Approximate values from a learned model for materials that may not exist:

When ThC (space group P4/m) is calculated with ML-DFT-r2SCAN, the shear modulus is 51 GPa.